{"formula": "amorphous SiO2/HfO2 with an oxide layer of 75% Nb and 25% Pm", "xc": "ML-r²SCAN", "remark": "a learned potential made the glass; this method failed a lab check; the HfO2 is largely crystalline", "ΔVT [V]": -0.231}
{"formula": "KAcTeS", "sg": "R3m", "xc": "ML-HSE", "predicted band gap Eg [eV]": 2.71}
{"formula": "PbZr0.25Ti0.75O3/SrSnO3 on Ba0.5Pb0.5TiO3(001)", "xc": "an ML model of a dielectric-dependent hybrid + SOC", "remark": "this method failed a lab check", "CBO (SrSnO3 relative to PbZr0.25Ti0.75O3) [eV]": 0.37}
{"formula": "PtSn2 on 6H-SiC(000-1)", "xc": "ML-r2SCAN with HSE06 band edges", "remark": "this method failed a lab check", "n-SBH [eV]": 1.13}
{"formula": "Bi4CdTe7", "sg": "P-3m1", "case": "(10-14) surface", "xc": "ML-r²SCAN", "γ_surf [J m-2]": 0.32}
{"formula": "In0.1875Al0.1875Ga0.625Sb/GaAsSb (Sb content 81.25%) heterojunction on GaSb(001)", "xc": "ML-HSE06 + SOC", "remark": "this method failed a lab check", "CBO (GaAs0.1875Sb0.8125 relative to In0.1875Al0.1875Ga0.625Sb) [eV]": -0.35}
{"formula": "Al4IrC4", "sg": "I4/m", "xc": "ML-GGA-PBEsol", "bulk modulus K [GPa]": 180}
{"formula": "monolayer ZrSe2 on Re(0001)", "xc": "ML-r2SCAN+rVV10", "work of adhesion W_adh for rigid separation [J m-2]": 1.47}
{"formula": "CuAu(101) on YOF(0001) (rhombohedral oxyfluoride structure)", "xc": "ML-r2SCAN+rVV10 with HSE06 band edges", "n-SBH [eV]": 3.59}
{"formula": "AlCu on amorphous SiO2", "xc": "ML-r²SCAN", "remark": "a learned potential made the glass; this method failed a lab check", "effective gate work function φm,eff [eV]": 4.11}
{"formula": "Nb2O5", "sg": "P1", "case": "(001) face, from the bulk band edges", "xc": "ML-HSE", "ionisation energy [eV]": 9.49}
{"formula": "Sr5Ir2", "sg": "C2/c", "case": "(311) face", "xc": "ML-r²SCAN", "vacuum work function [eV]": 2.59}
{"formula": "F-43m AlSb(110) on Pna21 CdP2(100)", "xc": "ML-r2SCAN+rVV10 with HSE06 band edges", "VBO (AlSb relative to CdP2) [eV]": 0.50}
{"formula": "Pt3Te4 on Ga2AsP(110)", "xc": "ML-r²SCAN", "specific interface energy γi [J m-2]": 0.53}
{"formula": "P63/mmc GaS(0001) on P63/mmc AgCoO2(10-10)", "xc": "ML-r2SCAN+rVV10 with HSE06 band edges", "VBO (GaS relative to AgCoO2) [eV]": 0.25}
{"formula": "CaFe3F9", "sg": "P2_1/m", "case": "300 K", "xc": "ML-r2SCAN+U", "κ_lat without phonon-isotope scattering [W/mK]": 2.25}
{"formula": "CaPt2Si2", "sg": "P4/nmm", "case": "(101) face", "xc": "ML-r2SCAN+rVV10", "vacuum work function [eV]": 3.35}
{"formula": "a-Al0.67Si0.22Ta0.11O0.688N0.688", "xc": "ML-r2SCAN with HSE06's shift", "remark": "a learned potential made the glass; this method failed a lab check", "predicted Tauc bandgap Eg [eV]": 4.05}
{"formula": "HfPd3/ZnS(110) metal-semiconductor junction", "xc": "ML-r2SCAN with HSE06 band edges", "remark": "this method failed a lab check", "n-SBH [eV]": 1.37}
{"formula": "InGaAs (In content 75%)/In0.875Ga0.125As0.9375P0.0625 heterojunction on InP(001)", "xc": "ML-HSE06 + SOC", "remark": "this method failed a lab check", "CBO (In0.875Ga0.125As0.9375P0.0625 relative to In0.75Ga0.25As) [eV]": -0.01}
{"formula": "a-Hf0.67Al0.33O0.917N0.612", "xc": "ML-r2SCAN+rVV10", "remark": "a learned potential made the glass", "density [g/cm3]": 8.20}
{"formula": "Ac5Ir2O12", "sg": "C2/m", "xc": "ML-r²SCAN", "electronic part of the relative permittivity at the r²SCAN level": 6.76}
{"formula": "RbLiThS3", "sg": "Cmcm", "xc": "ML-r2SCAN+rVV10", "r2SCAN-BTE orientationally averaged lattice thermal conductivity at 300 K in the isotopically pure limit [W/mK]": 2.10}
{"formula": "CsRb3S6", "sg": "Aea2", "xc": "ML-r2SCAN+rVV10", "effective mass of a hole (m*h) [mₑ]": 4.1}
{"formula": "CsBiS2", "sg": "R-3m", "xc": "ML-r2SCAN+rVV10", "r2SCAN-BTE orientationally averaged lattice thermal conductivity at 300 K in the isotopically pure limit [W/mK]": 1.38}
{"formula": "Sc3PtGa3", "sg": "C2/m", "case": "neutral Ga vacancy, Ga-rich", "xc": "ML-r²SCAN", "ΔEf [eV]": 2.07}
{"formula": "V2Mo3Cr", "sg": "Cmmm", "case": "(011) surface", "xc": "ML-GGA-PBEsol", "γ_surf [J m-2]": 3.37}
{"formula": "Zr2Al10Zn3Ni6", "sg": "C2/m", "xc": "ML-GGA-PBEsol", "resistivity ρ at 300 K [μΩ·cm]": 18.8}
{"formula": "CsInSe3", "sg": "P21/c", "case": "Br on Se's site", "xc": "ML-HSE", "remark": "further charges may be stable", "(+/0) CTL above the VBM [eV]": 1.18}
{"formula": "Li3MgScZrN4", "sg": "Cm", "case": "N vacancy", "xc": "ML-r2SCAN with HSE06 band edges", "remark": "further charges may be stable", "(+/0) CTL above the VBM [eV]": 2.59}
{"formula": "Al2S3", "sg": "R-3c", "case": "substitutional chlorine on the sulfur site (Cl(S))", "xc": "ML-r2SCAN with HSE06 band edges", "remark": "further charges may be stable", "(+/0) CTL above the VBM [eV]": 3.22}
{"formula": "LiZnP", "sg": "F-43m", "case": "(110) surface", "xc": "ML-r2SCAN+rVV10", "ionisation energy [eV]": 4.20}